Surrogate-model predictions

1. GaP (gallium phosphide), chlorine–sodium complex (Cl_i–Na_Ga): estimated HSE06 binding energy (positive if they attract) (between neutral defects) 2.08 eV
2. InGaZnO4 (IGZO) (space group P2/m), pair made of interstitial vanadium and antimony replacing indium, alloy in an ordered configuration: ML-HSE06 (remark: shallow levels aren't counted) transition level above valence band (+2/+1) 2.73 eV
3. Si (silicon), sodium–bismuth complex (NaSi–BiSi): ML-predicted HSE06 binding energy (positive if they attract) (Bi_Si(0) + Na_Si(-1) → Bi_Si–Na_Si(-1)) 1.1 eV
4. monoclinic hafnium oxide, nitrogen–nitrogen complex (N_i–N_i): ML-predicted HSE06 binding energy (positive if they attract) (between neutral defects) 1.87 eV
5. 2H-tungsten diselenide (space group P63/mmc), hydrogen–indium complex (H_i–In_W): ML-predicted HSE06 binding energy (positive if they attract) (In_W(-2) + H_i(+1) → In_W–H_i(-1)) 0.99 eV
6. 4H-silicon carbide, antimony–arsenic complex (SbSi–AsSi): ML-HSE06 (remark: shallow levels aren't counted) transition level above valence band (+2/0) 2.94 eV
7. Si2N2O (disilicon dinitride oxide) (space group Cmc21), nickel–chromium complex (Ni_i–Cr_i): surrogate HSE06 binding energy (positive if they attract) (between neutral defects) 0.86 eV
8. beta-Ga2O3 (space group C2/m), Fe on Ga's site next to Na on Ga's site: surrogate HSE06 (remark: shallow levels aren't counted) transition level below conduction band (+2/+1) 3.93 eV